Estimates, from a fitted model

compound | ML-estimated band gap E_g [eV]
Zr0.12Ti0.88S3, 1.08
CH5N2ZnCl3, 5.15
monoclinic EuY3Te6 [P21/m, no. 11], 0.83
NaTi2F7, 5.14
Sn0.6Hf0.4SeO, 1.56
GeSe0.4S1.6, 2.99
Na2CaAs4Se12, 1.85
RbNdGeSe4, 2.29
Sr2AgAlSe4, 2.31
LiDyP2O7, 7.37
Ba3Ta1.94Nb0.06Se9, 1.54
NiBeSeF, 1.62
RbAsSe3, 1.74
K0.76Tl0.04Fe1.6Se2, 0.58
Cu3Au6N10Cl, 1.60
Mg2AgGa0.4In0.6Te4, 1.69
Rb2CePt3S6, 1.32
Li0.9K0.1InI4O12, 4.26
BCu(PSe3)2 [P-31c], 2.04
Y0.69Ga0.31N, 2.65
Zn0.89Mg0.11S, 3.69
K6SeI4, 3.61
LiPrBeO3, 5.69
Al2SnGeS6, 2.25